Surrogate-model predictions

We ran estimated HSE06 hybrid DFT on $\mathrm{Al_{Ga}}$-$\mathrm{F_{i}}$ in CuAu-I ordered In$_{0.5}$Ga$_{0.5}$As (compositionally ordered alloy) and found that its binding energy (positive if they attract) (Al_Ga(0) + F_i(+1) → Al_Ga–F_i(+1)) is 0.21 eV.

We ran ML-HSE06 hybrid DFT on Se on Si's site next to interstitial K in diamond cubic Si (Fd-3m) and found that its binding energy (positive if they attract) (Se_Si(+2) + K_i(+1) → Se_Si–K_i(+3)) is -0.67 eV.

We ran ML-predicted HSE06 hybrid DFT on K on Ge's site next to O on Si's site in zinc-blende SiGe (F-43m) (an ordered alloy) and found that its binding energy (positive if they attract) (K_Ge(0) + O_Si(+1) → K_Ge–O_Si(+1)) is 2.87 eV.

We ran ML-predicted HSE06 hybrid DFT on interstitial H next to interstitial Li in wurtzite AlN (P63mc) and found that its binding energy (positive if they attract) (H_i(-1) + Li_i(+1) → H_i–Li_i(0)) is 0.98 eV.

When $\mathrm{Sn_{Zr}}$-$\mathrm{O_{i}}$ in baddeleyite (ZrO$_2$) is calculated with ML-predicted HSE06 hybrid DFT, the binding energy (positive if they attract) (between neutral defects) is -0.01 eV.

When $\mathrm{Ca_{Al}}$-$\mathrm{Cr_{i}}$ in theta-Al$_2$O$_3$ is calculated with ML-predicted HSE06 hybrid DFT, the binding energy (positive if they attract) (between neutral defects) is 4.88 eV.

We ran estimated HSE06 hybrid DFT on $\mathrm{Sn_{O}}$-$\mathrm{Fe_{i}}$ in cassiterite (SnO$_2$) and found that its binding energy (positive if they attract) (Fermi level at mid-gap) is -0.31 eV.

We ran estimated HSE06 hybrid DFT on $\mathrm{Si_{Cd}}$-$\mathrm{H_{i}}$ in CdTe and found that its binding energy (positive if they attract) (Si_Cd(0) + H_i(+1) → Si_Cd–H_i(+1)) is 1.35 eV.

We ran ML-estimated HSE06 hybrid DFT on $\mathrm{Sn_{Hf}}$-$\mathrm{O_{i}}$ in ferroelectric orthorhombic HfO$_2$ and found that its binding energy (positive if they attract) (Sn_Hf(-2) + O_i(-2) → Sn_Hf–O_i(-4)) is 0.24 eV.

We ran ML-predicted HSE06 hybrid DFT on $\mathrm{v_{C}}$-$\mathrm{Co_{i}}$ in 4H-SiC and found that its binding energy (positive if they attract) (v_C(+1) + Co_i(+1) → v_C–Co_i(+2)) is 1.33 eV.

We ran surrogate HSE06 hybrid DFT on $\mathrm{P_{Si}}$-$\mathrm{Be_{i}}$ in α-quartz SiO$_2$ (P3$_2$21) and found that its binding energy (positive if they attract) (P_Si(+1) + Be_i(+2) → P_Si–Be_i(+3)) is -2.08 eV.

We ran estimated HSE06 hybrid DFT on $\mathrm{Si_{In}}$-$\mathrm{v_{Zn}}$ in ZnGaInO$_4$ (P2/m) (compositionally ordered alloy) and found that its binding energy (positive if they attract) (between neutral defects) is 2.54 eV.